Machine-learning estimates, not calculations

According to ML-predicted r2SCAN+rVV10, P21212 Pd7Se4(010) on I222 Ag2BaSnS4(010) (remark: this method failed a lab check: work of separation) has an interface separation energy of 1.02 J m-2.

At the ML-predicted r2SCAN+rVV10 level, the Mo3Ge (111)/Rb2PtCl6 (111) interface (remark: this method failed a lab check: work of separation) shows an interface separation energy of 1.7 J m-2.

At the ML-predicted r2SCAN+rVV10 level, the FeCo (110)/cubic SrZrO3 (100) interface (remark: this method failed a lab check: work of separation) shows an interface separation energy of 1.37 J m-2.

At the ML-predicted r2SCAN+rVV10 level, the LiTl (110)/Fe4N (110) interface shows an interface separation energy of 1.78 J m-2.

According to ML-predicted r2SCAN+rVV10, the Sb (0001)/K2PdCl6 (111) interface (remark: this method failed a lab check: work of separation) has an interface separation energy of 0.32 J m-2.

At the ML-predicted r2SCAN+rVV10 level, the FeNi (100)/cubic GaN (110) interface (remark: this method failed a lab check: work of separation) shows an interface separation energy of 2.32 J m-2.

At the ML-predicted r2SCAN+rVV10 level, I-42d AgAlS2(101) on Ibam SiSe2(110) shows an interface separation energy of 0.38 J m-2.

According to ML-predicted r2SCAN+rVV10, the MnPt (001)/Na (110) interface has an interface separation energy of 1.75 J m-2.

At the ML-predicted r2SCAN+rVV10 level, the Pd2B (110)/Co2MnSi (110) interface shows an interface separation energy of 3 J m-2.

According to ML-predicted r2SCAN+rVV10, orthorhombic perovskite-structured SrHfO3 (001) with a Cd (0001) overlayer (remark: this method failed a lab check: a work of adhesion's change between two substrates) has a work of interfacial separation per unit area of 0.66 J m-2.

According to ML-predicted r2SCAN+rVV10, the SrSn (111)/SnO2 (110) interface (remark: this method failed a lab check: work of separation) has an interface separation energy of 1.74 J m-2.

At the ML-predicted r2SCAN+rVV10 level, TiN(001) on Sc2Si2O7(110) (thortveitite structure) (remark: this method failed a lab check: a work of adhesion's change between two substrates) shows a work of interfacial separation per unit area of 0.94 J m-2.

At the ML-predicted r2SCAN+rVV10 level, the PrOCl (001)/IrAs3 (100) interface shows an interface separation energy of 0.42 J m-2.

At the ML-predicted r2SCAN+rVV10 level, the WB (001)/TlSbTe2 (11-20) interface (remark: this method failed a lab check: work of separation) shows an interface separation energy of 1.25 J m-2.

At the ML-predicted r2SCAN+rVV10 level, the cubic BN (110)/Ba2HfS4 (110) interface shows an interface separation energy of 0.51 J m-2.

According to ML-predicted r2SCAN+rVV10, the orthorhombic BiVO4 (010)/CaZnF4 (001) interface has an interface separation energy of 1.09 J m-2.

At the ML-predicted r2SCAN+rVV10 level, Fm-3m Ag(110) on R-3 Y6WO12(10-11) (remark: this method failed a lab check: work of separation) shows an interface separation energy of 1.2 J m-2.

According to ML-predicted r2SCAN+rVV10, P6/mmm SrPd5(10-10) on Pm-3m Ti3AlC(110) has an interface separation energy of 5.45 J m-2.

At the ML-predicted r2SCAN+rVV10 level, Pm-3m ErMg(111) on I4/mcm Hf2Ge(112) shows an interface separation energy of 3.21 J m-2.

At the ML-predicted r2SCAN+rVV10 level, P6/mmm YbSi2(11-21) on Fm-3m Co(100) shows an interface separation energy of 3.57 J m-2.

According to ML-predicted r2SCAN+rVV10, P42/mnm TaO2(100) on C2/c LaNbO4(010) (remark: this method failed a lab check: work of separation) has an interface separation energy of 0.54 J m-2.

According to ML-predicted r2SCAN+rVV10, CuPd(110) on BeAl2O4(101) (olivine structure) (remark: this method failed a lab check: a work of adhesion's change between two substrates) has a work of interfacial separation per unit area of 1.26 J m-2.

At the ML-predicted r2SCAN+rVV10 level, the Nb4O5 (201)/Li2S (111) interface (remark: this method failed a lab check: work of separation) shows an interface separation energy of 0.89 J m-2.

According to ML-predicted r2SCAN+rVV10, the KInTe2 (100)/CaCd2P2 (0001) interface has an interface separation energy of 0.45 J m-2.

According to ML-predicted r2SCAN+rVV10, the FePd (101)/NbPd3 (001) interface has an interface separation energy of 4.08 J m-2.

At the ML-predicted r2SCAN+rVV10 level, the MgAu (110)/Pt5Se4 (001) interface shows an interface separation energy of 1.77 J m-2.

According to ML-predicted r2SCAN+rVV10, the hexagonal La (0001)/hexagonal Si3N4 (0001) interface (remark: this method failed a lab check: work of separation) has an interface separation energy of 3.49 J m-2.

According to ML-predicted r2SCAN+rVV10, the BaNb7O9 (001)/TiN (100) interface has an interface separation energy of 2.4 J m-2.

According to ML-predicted r2SCAN+rVV10, the Rb2O (111)/K2MgH4 (001) interface has an interface separation energy of 0.23 J m-2.

At the ML-predicted r2SCAN+rVV10 level, the NdPt2 (100)/CuAu3 (100) interface shows an interface separation energy of 3.09 J m-2.

According to ML-predicted r2SCAN+rVV10, the Gd2Ti2O7 (110)/Sr3BiN (110) interface has an interface separation energy of 1.28 J m-2.

According to ML-predicted r2SCAN+rVV10, P4/mmm MnIr(110) on P-3m1 AgScSe2(10-12) (remark: this method failed a lab check: work of separation) has an interface separation energy of 2.09 J m-2.